Within ML-r2SCAN+rVV10, bilayer Cu3S2O6Cl2 (remark: this method failed a lab check) is found to have a work of separation of 0.252 J/m².

the monoclinic Y3Sb7N2O14 (111) surface [Cc] (from the bulk band edges) was studied in ML-HSE, where its ionization energy equals 5.75 eV.

Within ML-r²SCAN, a-Al22.7P15.1O42.9N19.3 (remark: a learned potential made the glass) is found to have a static dielectric constant of 7.5.

Mg2ZnSi2 [P-1] was studied in ML-r²SCAN, where its shear modulus equals 27.1 GPa.

Within ML-HSE06 + spin-orbit coupling, GaN/In0.1875Al0.25Ga0.5625N, coherently strained to (0001)-oriented AlN (remark: this method failed a lab check) is found to have an electron barrier from the first layer into the second of -0.31 eV.

P substituting for O in tetragonal Ba2ScO3F [P4/nmm] (in the growth regime where the defect forms most readily) was studied in ML-r2SCAN with HSE06 band edges (remark: further charges may be stable), where its formation energy with Fermi level in mid gap equals 2.78 eV.

Within ML-r2SCAN with HSE06 band edges, Mo on Pd's site in Pd2P2O7 [C2/m] (remark: further charges may be stable) is found to have a transition level above valence band (+1/0) of 1.96 eV.

R-3m CuAlO2(01-12) on Im-3m Fe(110) was studied in ML-r2SCAN+rVV10 (remark: this method failed a lab check), where its work of separation equals 1.99 J/m².